# Predictions of a model fitted to DFT (not first-principles results)

## As4Co4Ni6Si3 (R-3m, No. 166)
ML-r2SCAN+rVV10 results
average linear thermal expansivity at room temperature: 11.2 ppm/K

## (010)-oriented AlSc4Ti surface (Cmmm, No. 65)
ML-r²SCAN results
r2SCAN-calculated fluorine adsorption energy ΔE_F: -3.14 eV

## monolayer MoTe2 on Sn(101)
ML-r2SCAN+rVV10 with HSE06 band edges results
remark: this method failed a lab check
n-type Schottky barrier height: 0.57 eV

## CuZn(110) on WO3(−101) (monoclinic tungsten trioxide structure)
ML-r2SCAN+rVV10 with HSE06 band edges results
n-type Schottky barrier height: 0.02 eV

## germanium-arsenic-selenium glass (11 at.% Ge, 19 at.% As and 70 at.% Se)
an ML model of a learned potential results
volumetric mass density: 4.08 g/cm3

## amorphous In53Fe26Zn21 oxide
ML-r2SCAN+rVV10 results
remark: a learned potential made the glass
volumetric mass density: 6.30 g/cm3

## alpha-Al, dilute Fe impurity
ML-r²SCAN results
impurity solution energy relative to its pure element: -0.44 eV

## Lu(SeO3)F (P21/c)
ML-HSE results
predicted bandgap: 5.91 eV